| formula | functional | remark | ΔE_form [eV atom⁻¹] |
|---|---|---|---|
| amorphous Zr53Cu47 oxide | ML-r²SCAN+rVV10 | a learned potential made the glass | -2.8 |
| amorphous Y0.79B0.21OxNy (N/(N+O) = 0.08) | ML-r²SCAN+rVV10 | a learned potential made the glass | -3.4 |
| amorphous Sn0.56Al0.37Ge0.07O1.815 | ML-r²SCAN+rVV10 | a learned potential made the glass | -2.2 |
| amorphous Si38Ti26Bi19Mn17 oxide | ML-r²SCAN+rVV10 | a learned potential made the glass | -2.6 |
| amorphous Bi0.79Hf0.11Al0.1O1.555 | ML-r²SCAN+rVV10 | a learned potential made the glass | -1.8 |
| amorphous B20Ga10Mg14Ti56 | ML-r2SCAN | a learned potential made the glass | -0.2 |
| amorphous Y55Mo26Ge11Ga8 oxide | ML-r²SCAN+rVV10 | a learned potential made the glass | -3.1 |
| amorphous Sn0.62In0.32Ga0.06O1.81 | ML-r²SCAN+rVV10 | a learned potential made the glass | -1.8 |
| amorphous Ti67Co33 oxide | ML-r²SCAN+rVV10 | a learned potential made the glass | -2.9 |
| amorphous Si52H48 at 2.218 g/cm³ | ML-r²SCAN+rVV10 | a learned potential made the glass | 0.2 |
| amorphous As7S16Sb42Se35 | ML-r²SCAN+rVV10 | a learned potential made the glass | -0.1 |
| amorphous In0.5Pb0.4Zn0.1O1.25 | ML-r²SCAN+rVV10 | a learned potential made the glass | -1.6 |
| amorphous B71Ti29 oxide | ML-r²SCAN+rVV10 | a learned potential made the glass | -2.7 |
| amorphous In32Sb35Se22Te11 | ML-r²SCAN+rVV10 | a learned potential made the glass | -0.2 |
| amorphous Ba24Si26Te50 | ML-r²SCAN+rVV10 | a learned potential made the glass | -0.7 |
| amorphous Al0.52La0.28Ti0.1Y0.1O1.55 | ML-r²SCAN+rVV10 | a learned potential made the glass | -3.5 |
| amorphous Al70Ti20B10 oxynitride with 42% N | ML-r²SCAN+rVV10 | a learned potential made the glass | -2.4 |
| amorphous Ti0.79Bi0.15W0.06O1.985 | ML-r²SCAN+rVV10 | a learned potential made the glass | -3.0 |
| amorphous Hf0.6La0.3Sc0.1O1.8 | ML-r²SCAN+rVV10 | a learned potential made the glass | -3.8 |
| amorphous Al12C46N6Si36 (density 2.866 g/cm³) | ML-r²SCAN+rVV10 | a learned potential made the glass | 0.0 |
| amorphous Al0.49B0.41Si0.1O1.55 | ML-r²SCAN+rVV10 | a learned potential made the glass | -2.9 |
| amorphous C25N11Ni61Si3 (density 2.797 g/cm³) | ML-r²SCAN+rVV10 | a learned potential made the glass | 0.3 |
| amorphous Zr68Al32 | ML-r2SCAN | a learned potential made the glass | -0.2 |
| amorphous Zr53Cu35Ni12 | ML-r2SCAN | a learned potential made the glass | -0.1 |